an ML model of a learned potential gives melt-quenched amorphous As–Se (16 at.% As and 84 at.% Se) a density of 4.1 g cm⁻³.
an ML model of a learned potential gives melt-quenched amorphous SiTiO$_{x}$ (Si:Ti = 74:26) a density of 2.5 g cm⁻³.
an ML model of a learned potential gives amorphous Si82Al18 oxynitride with 29% N a density of 2.6 g cm⁻³.
an ML model of a learned potential predicts that melt-quenched amorphous As–Sb–Te–S (42 at.% As, 8 at.% Sb, 23 at.% Te and 27 at.% S) has a density of 4.4 g cm⁻³.
an ML model of a learned potential gives melt-quenched amorphous Ga–Si–Se (11 at.% Ga, 26 at.% Si and 63 at.% Se) a density of 3.4 g cm⁻³.
an ML model of a learned potential gives amorphous Y52Al25S15La8 oxide a density of 4.5 g cm⁻³.
an ML model of a learned potential predicts that melt-quenched amorphous silicon tantalum oxynitride (Si$_{0.87}$Ta$_{0.13}$O$_{1.502}$N$_{0.375}$) has a density of 3.1 g cm⁻³.
an ML model of a learned potential predicts that melt-quenched amorphous silicon zinc strontium oxynitride (Si$_{0.67}$Zn$_{0.22}$Sr$_{0.11}$O$_{1.454}$N$_{0.144}$) has a density of 2.9 g cm⁻³.
an ML model of a learned potential gives melt-quenched amorphous silicon scandium lanthanum oxynitride (Si$_{0.57}$Sc$_{0.38}$La$_{0.05}$O$_{1.233}$N$_{0.368}$) a density of 3.3 g cm⁻³.
an ML model of a learned potential gives melt-quenched amorphous Mg$_{0.32}$Sc$_{0.29}$Al$_{0.29}$Si$_{0.1}$O$_{x}$ a density of 3.2 g cm⁻³.
an ML model of a learned potential gives amorphous Si40Y30Ta20Al10 oxide a density of 4.4 g cm⁻³.
an ML model of a learned potential predicts that amorphous Si68Sr23Sc9 oxynitride with 16% N has a density of 3.1 g cm⁻³.
an ML model of a learned potential predicts that melt-quenched amorphous Ga–Te (45 at.% Ga and 55 at.% Te) has a density of 5.0 g cm⁻³.
an ML model of a learned potential predicts that melt-quenched amorphous Ge–As–Te–Se (12 at.% Ge, 31 at.% As, 19 at.% Te and 38 at.% Se) has a density of 4.5 g cm⁻³.
an ML model of a learned potential gives melt-quenched amorphous silicon strontium titanium oxynitride (Si$_{0.77}$Sr$_{0.14}$Ti$_{0.09}$O$_{0.949}$N$_{0.607}$) a density of 3.0 g cm⁻³.
an ML model of a learned potential predicts that melt-quenched amorphous Ga–Ge–As–Se–S (6 at.% Ga, 23 at.% Ge, 16 at.% As, 13 at.% Se and 42 at.% S) has a density of 3.5 g cm⁻³.